Approximate values: calculated results with some random noise added.

Property: work per unit area to separate the interface into two free surfaces; system: Cu<sub>2</sub>ZnSiTe<sub>4</sub> (001) with a Ni<sub>3</sub>P (110) overlayer (remark: this method failed a lab check: work of separation); approximate r2SCAN+rVV10 value: 1.36 J/m^2.
For Pbca HfO2(010) on Pcca BiGaO3(001), we find the approximate r2SCAN+rVV10 work per unit area to separate the interface into two free surfaces to be 1.9 J/m^2.
We consider Ba<sub>4</sub>As<sub>2</sub>O (001) with a hexagonal MoTe<sub>2</sub> (0001) overlayer, for which the approximate r2SCAN+rVV10 work per unit area to separate the interface into two free surfaces is 0.51 J/m^2.
Here the work per unit area to separate the interface into two free surfaces for a cubic ScPd3(111)/rhombohedral LiCoO2(0001) junction (remark: this method failed a lab check: work of separation) is given by approximate r2SCAN+rVV10 as 1.0 J/m^2.
Within the approximate r2SCAN+rVV10 approximation, the work per unit area to separate the interface into two free surfaces for Pb<sub>2</sub>ZrTiO<sub>6</sub> (110) [perovskite (100)] with a BaNb<sub>4</sub>O<sub>6</sub> (001) overlayer (remark: this method failed a lab check: work of separation) takes the value 2.88 J/m^2.
For the reversible work per unit area to separate the interface into two free surfaces of Cu<sub>3</sub>Au (111) in contact with V<sub>2</sub>C (110), approximate r2SCAN+rVV10 yields 3.3 J/m^2.
The approximate r2SCAN+rVV10 result for the work per unit area to separate the interface into two free surfaces of Fm-3m TiC(100) on Fd-3m TiW(100) [bcc (100)] is about 5.30 J/m^2.
We consider P63/mmc Ru(0001) on Pm-3n Mo3Si(111), for which the approximate r2SCAN+rVV10 work per unit area to separate the interface into two free surfaces is about 5.17 J/m^2.
The approximate r2SCAN+rVV10 prediction for the work per unit area to separate the interface into two free surfaces of NiSb (10-11) with a Ni<sub>2</sub>Si (001) overlayer is 3.5 J/m^2.
